compound	space group	functional	result
KInHfTeSe6	P312	ML-r2SCAN+rVV10	formation enthalpy with spin-orbit coupling -0.89 eV atom⁻¹
calcium silicon nitride (CaSiN₂)	Ima2, #46	ML-r²SCAN	conduction-band Fröhlich electron–phonon coupling constant 2.65
ScAu₆In₂Al₂	C2/m, #12	ML-r²SCAN	solar absorptance αs (opaque) 28.4 %
LiUBr₅	C2/c, #15	ML-r2SCAN+U+rVV10 shifted to the HSE06 gap	estimated offset of the absorption onset above the band gap 0.290 eV